Cs3 Hf10 N9 Na2 P6 in P2
functional: ML-r²SCAN
electron effective mass: 0.55 electron masses

Cs3AsO4·8H2O in P1
functional: ML-r2SCAN+rVV10
electron effective mass: 0.51 electron masses

Bi1 N9 in R-3
functional: ML-r2SCAN+rVV10
electron effective mass: 1.20 electron masses

Ca2 Ge1 Se4 in P2_1/m
functional: ML-r2SCAN+rVV10
electron effective mass: 0.56 electron masses

Ce3NbO4S2F2 in Pnma
functional: ML-r²SCAN
electron effective mass: 5.3 electron masses

Br22 Cs12 S3 Ta3 Tl3 in P2_1
functional: ML-r2SCAN+rVV10
electron effective mass: 8.6 electron masses

Ag1 Cs1 I6 Os1 in P312
functional: ML-r2SCAN+rVV10
electron effective mass: 5.1 electron masses

Al2 Ga1 P3 in Imm2
functional: ML-r2SCAN, without spin-orbit coupling, over all directions
electron effective mass: 0.35 electron masses

O9 Se3 W1 in Cc
functional: ML-r2SCAN+rVV10
electron effective mass: 2.52 electron masses

Ba1 O17 Si5 Y4 in P2_1/m
functional: ML-r²SCAN
electron effective mass: 0.54 electron masses

As1 B1 O4 in P3_121
functional: ML-r²SCAN
electron effective mass: 0.62 electron masses

Ca1 K4 Mg2 Sb4 Sr1 in P1
functional: ML-r2SCAN+rVV10
electron effective mass: 0.35 electron masses